Estimates, from a fitted model

For each compound: ML-estimated Debye θ [K]; ML-estimated formation enthalpy per atom [eV/atom]; ML-estimated shear modulus [GPa]; ML-estimated highest optical phonon frequency [cm⁻¹]; ML-estimated thermal conductivity [W/mK]
MnGaOs2, 350 -0.12 120 253 15.5
cubic TiBi (space group No. 225), 210 -0.37 38 225 4.13
Fe6Cr6C, 520 -0.03 100 539 4.45
Zr2Ni0.71Fe0.29, 230 -0.31 25 209 8.1
SrCu13, 320 -0.03 44 260 106
Zr2AlNi, 340 -0.53 49 323 13.2
Mg10CoCuNi3, 380 -0.14 33 317 27.0
SrPt3O4, 340 -1.2 68 607 7.4
LaB2, 530 -0.55 100 637 30.1
TaNbMo, 310 -0.12 68 269 60
Al1.01Co0.495Ni0.4455Se0.0495, 530 -0.60 90 387 36.0
CuLuSb2, 200 -0.62 27 179 23.3
Ni2P6O17, 510 -2.2 40 1301 4.94
Cd2Ti2As2OF2, 260 -1.8 36 509 1.71
TmRu2, 250 -0.34 50 280 14.1
Pt(TeIn)6, 170 -0.43 18 173 0.71